Machine-learning estimates for real and hypothetical materials (not simulated directly):

We ran ML-r2SCAN on amorphous SiO2/HfO2 with an oxide layer of 75% Pb and 25% Gd (remark: a learned potential made the glass; this method failed a lab check; the HfO2 is largely crystalline) and found that its threshold voltage shift is -0.796 V.
When a-SiO₂/ThO_x/a-HfO₂ (3.6×10¹⁴ Th atoms/cm² in the interlayer) is calculated with ML-r2SCAN (remark: a learned potential made the glass; this method failed a lab check; the HfO2 is largely crystalline), the threshold voltage shift is -0.413 V.
We ran ML-r2SCAN on the amorphous SiO₂/HfO₂ interface with 10.9×10¹⁴ cations per cm² (50% Sc, 50% W) added as an oxide layer (remark: a learned potential made the glass; this method failed a lab check; the HfO2 is largely crystalline) and found that its threshold voltage shift is -0.140 V.
We ran ML-r2SCAN on the amorphous SiO₂/HfO₂ interface with 10.9×10¹⁴ cations per cm² (50% Pm, 50% Ti) added as an oxide layer (remark: a learned potential made the glass; this method failed a lab check; the HfO2 is largely crystalline) and found that its threshold voltage shift is -0.282 V.
When an amorphous SiO₂–HfO₂ dielectric stack incorporating a layer of Lu–Be–O with cation fractions of 75% Lu and 25% Be is calculated with ML-r2SCAN (remark: a learned potential made the glass; this method failed a lab check; the HfO2 is largely crystalline), the threshold voltage shift is -0.202 V.
When an amorphous SiO₂–HfO₂ dielectric stack incorporating a layer of Si–Sc–O with cation fractions of 75% Si and 25% Sc is calculated with ML-r2SCAN (remark: a learned potential made the glass; this method failed a lab check; the HfO2 is largely crystalline), the threshold voltage shift is -0.157 V.
When an amorphous SiO₂–HfO₂ dielectric stack incorporating a layer of Mg–Th–O with cation fractions of 50% Mg and 50% Th is calculated with ML-r2SCAN (remark: a learned potential made the glass; this method failed a lab check; the HfO2 is largely crystalline), the threshold voltage shift is -0.342 V.
When the amorphous SiO₂/HfO₂ interface with 3.6×10¹⁴ cations per cm² (50% Ba, 50% Yb) added as an oxide layer is calculated with ML-r2SCAN (remark: a learned potential made the glass; this method failed a lab check; the HfO2 is largely crystalline), the threshold voltage shift is -0.917 V.
We ran ML-r2SCAN on amorphous SiO2/HfO2 with an oxide layer of 50% B and 50% Gd, at 10.9×10¹⁴ cations/cm² (remark: a learned potential made the glass; this method failed a lab check; the HfO2 is largely crystalline) and found that its threshold voltage shift is -0.315 V.
We ran ML-r2SCAN on a-SiO₂/TiO_x/a-HfO₂ (3.6×10¹⁴ Ti atoms/cm² in the interlayer) (remark: a learned potential made the glass; this method failed a lab check; the HfO2 is largely crystalline) and found that its threshold voltage shift is -0.090 V.
We ran ML-r2SCAN on amorphous SiO2/HfO2 with an oxide layer of 75% Al and 25% Ga (remark: a learned potential made the glass; this method failed a lab check; the HfO2 is largely crystalline) and found that its threshold voltage shift is 0.195 V.
We ran ML-r2SCAN on an amorphous SiO₂–HfO₂ dielectric stack incorporating a layer of Lu–Tl–O with cation fractions of 50% Lu and 50% Tl (remark: a learned potential made the glass; this method failed a lab check; the HfO2 is largely crystalline) and found that its threshold voltage shift is -0.742 V.
When an amorphous SiO₂–HfO₂ dielectric stack incorporating a layer of Rb–Sc–O with cation fractions of 75% Rb and 25% Sc is calculated with ML-r2SCAN (remark: a learned potential made the glass; this method failed a lab check; the HfO2 is largely crystalline), the threshold voltage shift is -1.669 V.
We ran ML-r2SCAN on amorphous SiO2/HfO2 with an oxide layer of 50% Ag and 50% Lu, at 10.9×10¹⁴ cations/cm² (remark: a learned potential made the glass; this method failed a lab check; the HfO2 is largely crystalline) and found that its threshold voltage shift is -0.804 V.
When an amorphous SiO₂–HfO₂ dielectric stack incorporating a layer of Dy–Ta–O with cation fractions of 50% Dy and 50% Ta is calculated with ML-r2SCAN (remark: a learned potential made the glass; this method failed a lab check; the HfO2 is largely crystalline), the threshold voltage shift is -0.175 V.
We ran ML-r2SCAN on an amorphous SiO₂–HfO₂ dielectric stack incorporating an interlayer of thorium oxide (remark: a learned potential made the glass; this method failed a lab check; the HfO2 is largely crystalline) and found that its threshold voltage shift is -0.413 V.